Machine-learning estimates, not calculations

estimated r2SCAN run on SiC, interstitial Co atoms in the +1 charge state, 4H finished: migration energy = 2.16 eV
ML-predicted HSE06 run on θ-Al2O3, Si_O–V_O complex, q = -2 finished: activation energy for migration = 4.43 eV
surrogate HSE06 run on HfO2 [Pca21], nearest-neighbor pair of Ca on the Hf site and substitutional C on the O sublattice (remark: shallow levels aren't counted) finished: -1/-2 charge-state transition energy above the VBM = 3.58 eV
ML-predicted r2SCAN run on monoclinic ZrO2, -2 state of the S_O–V_O complex finished: migration energy = 3.01 eV